ML-r2SCAN + spin-orbit coupling gives tetragonal LaSb4F13 in I-4 a valence-band spin splitting of 0.29 meV. ML-r2SCAN + spin-orbit coupling predicts that Mg4Te3O in R3m has a valence-band spin splitting of 0.00 meV. ML-r2SCAN + spin-orbit coupling gives orthorhombic ordered CsBr0.25Cl0.75 in Cmmm a valence-band spin splitting of 0.00 meV. ML-r2SCAN + spin-orbit coupling predicts that trigonal SrGdAuS3 in P3 has a valence-band spin splitting of 3.76 meV. ML-r2SCAN + spin-orbit coupling gives Sr2Ca(AcO3)2 in C2/m a valence-band spin splitting of 0.00 meV. ML-r2SCAN + spin-orbit coupling predicts that triclinic MgCa3Si10O6N12 in P1 has a valence-band spin splitting of 0.01 meV. ML-r2SCAN + spin-orbit coupling predicts that monoclinic AgPb2Cl5 in C2/c has a valence-band spin splitting of 0.00 meV. ML-r2SCAN + spin-orbit coupling gives cubic Na6Li4Y3PaF24 in Fm-3m a valence-band spin splitting of 0.00 meV. ML-r2SCAN + spin-orbit coupling predicts that tetragonal BaAg2Se2 in I41/amd has a valence-band spin splitting of 0.00 meV. ML-r2SCAN + spin-orbit coupling predicts that triclinic C9H3F5O2 in P-1 has a valence-band spin splitting of 0.00 meV. ML-r2SCAN + spin-orbit coupling gives monoclinic NaPb2BrO6 in P21/c a valence-band spin splitting of 0.00 meV. ML-r2SCAN + spin-orbit coupling gives monoclinic Cd2Ti2SnO8 in C2/m a valence-band spin splitting of 0.00 meV. ML-r2SCAN + spin-orbit coupling predicts that trigonal K2Sc4O7 in P-31m has a valence-band spin splitting of 0.00 meV. ML-r2SCAN + spin-orbit coupling predicts that monoclinic RbAuPSe2Y in C2/m has a valence-band spin splitting of 0.00 meV. ML-r2SCAN + spin-orbit coupling predicts that triclinic C8H8CuF6O4Sb in P-1 has a valence-band spin splitting of 0.00 meV. ML-r2SCAN + spin-orbit coupling predicts that monoclinic Rb2NaTl3Cl6 in C2/m has a valence-band spin splitting of 0.00 meV. ML-r2SCAN + spin-orbit coupling predicts that C15H10BF2NO in P-1 has a valence-band spin splitting of 0.00 meV. ML-r2SCAN + spin-orbit coupling predicts that triclinic KSrP3O9 in P-1 has a valence-band spin splitting of 0.00 meV. ML-r2SCAN + spin-orbit coupling predicts that orthorhombic BaAgYSe3 in Cmcm has a valence-band spin splitting of 0.00 meV. ML-r2SCAN + spin-orbit coupling gives monoclinic Sr2CeTi7IO17 in Cc a valence-band spin splitting of 2.12 meV. ML-r2SCAN + spin-orbit coupling predicts that monoclinic C6H16Br2N2Zn in C2/c has a valence-band spin splitting of 0.00 meV. ML-r2SCAN + spin-orbit coupling gives PoS7Cl2 in Pnma a valence-band spin splitting of 0.00 meV. ML-r2SCAN + spin-orbit coupling predicts that monoclinic C5H12ClNO in P21/c has a valence-band spin splitting of 0.00 meV. ML-r2SCAN + spin-orbit coupling predicts that tetragonal HgTi(PO4)2 in P-42m has a valence-band spin splitting of 0.06 meV.